MnSi3Ag6Pb2S12 (#82), (110) face by ML-r²SCAN -> tensile surface stress averaged over directions 0.21 N/m
Ca2Co (C2/m), (10-1) surface by ML-r²SCAN -> tensile surface stress averaged over directions 0.32 N/m